## Ru (101̄0) [P6₃/mmc]/Cu₂CdSiS₄ (010) [Pmn2₁]
ML-r2SCAN+rVV10 with HSE06 band edges results
remark: this method failed a lab check
hole barrier: 1.2 eV

## CoLa₃S₇Si (No. 1)
ML-DFT (r2SCAN) results
log moment slope with log volume: 0.2